La2Tl3In3AgSn3 (space group Pmmm) was studied in ML-r2SCAN, where its G equals 18.1 GPa.